Estimates for ideal, clean interfaces

Task: estimate the surrogate r2SCAN+rVV10 result for P21/c La2Si2O7(011) on Fm-3m CdF2(110).
Answer: work of separation 1.32 J/m²

Q: What does surrogate r2SCAN+rVV10 give for rhombohedral Ca2AsI(0001) with a cubic La(111) overlayer (remark: this method failed a lab check: work of separation)?
A: The work of separation is 0.52 J/m².

Q: What does surrogate r2SCAN+rVV10 give for rhombohedral NaNO3(10-14) with an orthorhombic MoP2(010) overlayer (remark: this method failed a lab check: work of separation)?
A: The work of separation is 0.27 J/m².

Q: What does surrogate r2SCAN+rVV10 give for P213 CoSi(111) on P-3m1 PtSe2(0001)?
A: The work of separation is 2.18 J/m².

Task: estimate the surrogate r2SCAN+rVV10 result for the interface between Sb(0001) and MgO(110) (remark: this method failed a lab check: a work of adhesion's change between two substrates).
Answer: work of separation 0.54 J/m²

Task: estimate the surrogate r2SCAN+rVV10 result for face-centered cubic Ac(110) with a face-centered cubic Al(111) overlayer.
Answer: work of separation 1.67 J/m²

Q: What does surrogate r2SCAN+rVV10 give for orthorhombic CsPbBr3(010) with a cubic Rb3AuO(110) overlayer?
A: The work of separation is 0.79 J/m².

Task: estimate the surrogate r2SCAN+rVV10 result for P63/mmc La(0001) on Fd-3m ZrW2(111).
Answer: work of separation 3.52 J/m²

Task: estimate the surrogate r2SCAN+rVV10 result for rhombohedral NiS(11-20) with a cubic ScPt3(111) overlayer.
Answer: work of separation 2.27 J/m²

Task: estimate the surrogate r2SCAN+rVV10 result for rhombohedral NiS(11-20) with a 3C-Ag(110) overlayer.
Answer: work of separation 1.42 J/m²

Task: estimate the surrogate r2SCAN+rVV10 result for Fd-3m LaPt2(111) on P4mm PbTiO3(100) (remark: this method failed a lab check: work of separation).
Answer: work of separation 2.59 J/m²

Q: What does surrogate r2SCAN+rVV10 give for orthorhombic Ru2Si(010) with a cubic HoTl(100) overlayer?
A: The work of separation is 3.59 J/m².